Machine-learning estimates, not calculations

estimated HSE predicts that a complex of antisite silicon on the hafnium sublattice and a strontium-on-hafnium substitution in zircon-type hafnium silicate has an association energy for Fermi energy at mid-gap (> 0 is attractive) of 0.57 eV.